Estimates for ideal, clean interfaces

* Ta3B2 (110) (P4/mbm) on top of TiTe2 (0001) (P-3m1): ML-r2SCAN+rVV10 work of separation 1.8 J/m²
* RuB2 (100) (Pmmn) on top of NbPd3 (001) (I4/mmm): ML-r2SCAN+rVV10 work of separation 4.4 J/m²
* YGa2 (0001) (P6/mmm) on top of Ta2GaC (0001) (P63/mmc): ML-r2SCAN+rVV10 work of separation 3.9 J/m²
* Zn (0001) (P63/mmc) on top of Ir4Si5 (001) (P21/m): ML-r2SCAN+rVV10 work of separation 2.2 J/m²
* Pt2Si3 (0001) (P63/mmc) on top of ZrSe2 (0001) (P-3m1): ML-r2SCAN+rVV10 (remark: this method failed a lab check: work of separation) work of separation 1.3 J/m²
* Pm-3m Ti3AlN(110) on P63/mmc AgAlO2(10-10): ML-r2SCAN+rVV10 (remark: this method failed a lab check: work of separation) work of separation 3.4 J/m²
* Co2FeAl (100) (Fm-3m) on top of Si (100) (Fd-3m): ML-r2SCAN+rVV10 (remark: this method failed a lab check: work of separation) work of separation 5.2 J/m²
* YSi2 (101) (I41/amd) on top of Pt (100) (Fm-3m): ML-r2SCAN+rVV10 work of separation 4.8 J/m²
* Li(110) on LiCl(110) (rock salt structure): ML-r2SCAN+rVV10 (remark: this method failed a lab check: a work of adhesion's change between two substrates) work of separation 0.5 J/m²
* Ta4AlC3 (0001) (P63/mmc) on top of LaAlO3 (01-12) (R-3c): ML-r2SCAN+rVV10 (remark: this method failed a lab check: work of separation) work of separation 1.6 J/m²
* film of AgMg (110) on Sr-terminated SrSnO3 (010) (orthorhombic perovskite type): ML-r2SCAN+rVV10 (remark: this method failed a lab check: a work of adhesion's change between two substrates) work of separation 1 J/m²
* film of Nb (110) on Mo-terminated Mo3Si (001) (A15 type): ML-r2SCAN+rVV10 (remark: this method has passed no lab check, and failed one on pairs that react) work of separation 4.3 J/m²